SrCoSF is characterized by a room-temperature ML-estimated band gap of 0.88 eV. CsCdCO3F is characterized by a room-temperature ML-estimated band gap of 5.27 eV. CsRb0.4Na1.6TaTe4 is characterized by a room-temperature ML-estimated band gap of 1.93 eV. BaCrS3 is characterized by a room-temperature ML-estimated band gap of 2.34 eV. Bi2RhClO4 is characterized by a room-temperature ML-estimated band gap of 1.68 eV. MgFeSnSe4 is characterized by a room-temperature ML-estimated band gap of 0.37 eV. Mg0.11Ni0.89O (Fm-3m, no. 225) is characterized by a room-temperature ML-estimated band gap of 3.81 eV. Se26H23S2 is characterized by a room-temperature ML-estimated band gap of 2.19 eV. Na2Ti6S13 is characterized by a room-temperature ML-estimated band gap of 0.72 eV. Na3Al3Se8Si is characterized by a room-temperature ML-estimated band gap of 3.33 eV. Cl2MgO6 is characterized by a room-temperature ML-estimated band gap of 7.82 eV. Li2Mg3S4 is characterized by a room-temperature ML-estimated band gap of 3.90 eV. Ce0.94Pr0.06O1.925 is characterized by a room-temperature ML-estimated band gap of 2.88 eV. In0.8Ga0.2O6SbSr2 is characterized by a room-temperature ML-estimated band gap of 4.18 eV. Sr3.98Ba0.02TiN4 is characterized by a room-temperature ML-estimated band gap of 2.03 eV. Sr4EuCu3O12 is characterized by a room-temperature ML-estimated band gap of 0.72 eV.